formula; theory; remark; W_sep (unrelaxed) [J/m^2]
largely disordered LaNi/a-Al2O3 interface; ML-r2SCAN; a learned potential made the glass; 3.4
crystalline V3Hf/a-HfSiO4 interface, with 4.5 interfacial O atoms per nm²; ML-r2SCAN; a learned potential made the glass; 2.0
BaTl/a-SiO2 interface; ML-r2SCAN; a learned potential made the glass; 1.9
Tc3La/a-HfO2 interface; ML-r2SCAN; a learned potential made the glass; 2.8
crystalline MoAlN2/a-HfO2 interface, with 4.5 interfacial O atoms per nm²; ML-r2SCAN; a learned potential made the glass; 4.6
largely disordered Ni3Tl on amorphous HfO2; ML-r2SCAN; a learned potential made the glass; 0.9
Mg3W/a-ZrO2 interface, with 7 interfacial O atoms per nm²; ML-r2SCAN; a learned potential made the glass; 3.3
CdTc/a-Al2O3 interface; ML-r2SCAN; a learned potential made the glass; 0.6